Estimates for ideal, clean interfaces

Formula, Theory, Remark, Result
Fd-3m zinc aluminate (100)/Fd-3m silicon (100) stack, estimated r²SCAN+rVV10, -, ideal work of separation (W_sep) 2.63 J/m2
6H silicon carbide (0001)B/P-3m1 Mg3Nb6O11 (0001) stack, estimated r²SCAN+rVV10, -, ideal work of separation (W_sep) 2.49 J/m2
Fm-3m aluminum (100)/Cmcm LaRh (111) stack, estimated r²SCAN+rVV10, -, ideal work of separation (W_sep) 2.53 J/m2
I4/mmm TaNi2 (110)/Pm-3m praseodymium hexaboride (111) stack, estimated r²SCAN+rVV10, -, ideal work of separation (W_sep) 3.14 J/m2
Fm-3m titanium carbide (100)/P21/c strontium pyroborate (001) stack, estimated r²SCAN+rVV10, this method failed a lab check: work of separation, ideal work of separation (W_sep) 0.71 J/m2
Pm-3m TbZn (110)/Pm-3m LiTl (100) stack, estimated r²SCAN+rVV10, -, ideal work of separation (W_sep) 1.62 J/m2
P63/mmc vanadium aluminum carbide (0001)/R-3m KPrO2 (10-14) stack, estimated r²SCAN+rVV10, this method failed a lab check: work of separation, ideal work of separation (W_sep) 0.95 J/m2
Pm-3n tungsten (100)/C2/m Hf2Te (100) stack, estimated r²SCAN+rVV10, -, ideal work of separation (W_sep) 3.11 J/m2
R-3m PdCoO2 (01-15)/R-3m CuRhO2 (10-14) stack, estimated r²SCAN+rVV10, this method failed a lab check: work of separation, ideal work of separation (W_sep) 2.02 J/m2
Immm Ti3B4(001) on Pnma CsPbBr3(010), estimated r²SCAN+rVV10, this method failed a lab check: work of separation, ideal work of separation (W_sep) 1.31 J/m2
gallium (010) coating on orthorhombic perovskite-type lanthanum indate (001), estimated r²SCAN+rVV10, this method failed a lab check: a work of adhesion's change between two substrates, separation work 1.41 J/m2
P4/mmm iron platinum (101)/P-3m1 SrMg2N2 (0001) stack, estimated r²SCAN+rVV10, this method failed a lab check: work of separation, ideal work of separation (W_sep) 1.53 J/m2
R-3m B13C2 (01-15)/P212121 barium metasilicate (001) stack, estimated r²SCAN+rVV10, this method failed a lab check: work of separation, ideal work of separation (W_sep) 1.21 J/m2
P-3m1 Sb2Te (0001)/P63/mmc boron nitride (0001) stack, estimated r²SCAN+rVV10, this method failed a lab check: work of separation, ideal work of separation (W_sep) 0.27 J/m2
Pm-3m TiRu(111) on C2/m Ni3Sn4(001), estimated r²SCAN+rVV10, -, ideal work of separation (W_sep) 3.53 J/m2
P-6m2 tantalum nitride (11-20)/R-3m boron (10-11) stack, estimated r²SCAN+rVV10, this method failed a lab check: work of separation, ideal work of separation (W_sep) 3.73 J/m2
Fd-3m HfMo2(100) on R3m BaTiO3(11-20), estimated r²SCAN+rVV10, this method failed a lab check: work of separation, ideal work of separation (W_sep) 2.08 J/m2
P-6m2 zirconium monotelluride (10-11)/P63mc cadmium sulfide (10-10) stack, estimated r²SCAN+rVV10, this method failed a lab check: work of separation, ideal work of separation (W_sep) 1.51 J/m2
Y(0001) on C-ended WC(0001) (tungsten carbide structure), estimated r²SCAN+rVV10, "this method has passed no lab check, and failed one on pairs that react", separation work 6.24 J/m2
P63/mmc Ta2GaC (0001)/I-42d copper gallium diselenide (101) stack, estimated r²SCAN+rVV10, this method failed a lab check: work of separation, ideal work of separation (W_sep) 2.82 J/m2
I4/mcm Ta5Si3(211) on Im-3m Li(110), estimated r²SCAN+rVV10, -, ideal work of separation (W_sep) 2.2 J/m2
Pm-3m SmRh(110) on Fm-3m InTe(110), estimated r²SCAN+rVV10, -, ideal work of separation (W_sep) 1.82 J/m2
Cmcm SrSn (001)/P21/c Pt5Se4 (001) stack, estimated r²SCAN+rVV10, -, ideal work of separation (W_sep) 1.39 J/m2
P-3m1 Rb2PtC2(10-10) on P-3m1 CaI2(0001), estimated r²SCAN+rVV10, -, ideal work of separation (W_sep) 0.17 J/m2
P4/mmm manganese aluminum (001)/P-3m1 SrMg2Bi2 (10-11) stack, estimated r²SCAN+rVV10, this method failed a lab check: work of separation, ideal work of separation (W_sep) 1.13 J/m2
Pm-3m VRh3 (111)/Fm-3m lead telluride (100) stack, estimated r²SCAN+rVV10, this method failed a lab check: work of separation, ideal work of separation (W_sep) 2.12 J/m2
Pm-3m YAg (100)/P-31m ditantalum nitride (11-2-1) stack, estimated r²SCAN+rVV10, -, ideal work of separation (W_sep) 3.08 J/m2
Fd-3m YNi2 (110)/I4/mmm NbGa3 (101) stack, estimated r²SCAN+rVV10, -, ideal work of separation (W_sep) 3.7 J/m2
Pm-3m MgAg (111)/I4mm BST50 (110) [perovskite (100)] stack, estimated r²SCAN+rVV10, this method failed a lab check: work of separation, ideal work of separation (W_sep) 1.77 J/m2
Pm-3m NdZn (100)/I41md tantalum phosphide (001) stack, estimated r²SCAN+rVV10, -, ideal work of separation (W_sep) 3.67 J/m2
P6/mmm tantalum diboride (10-11)/P63/mmc beryllium (10-11) stack, estimated r²SCAN+rVV10, -, ideal work of separation (W_sep) 3.09 J/m2
Fm-3m platinum (100)/I4/mcm ditantalum boride (101) stack, estimated r²SCAN+rVV10, -, ideal work of separation (W_sep) 6.2 J/m2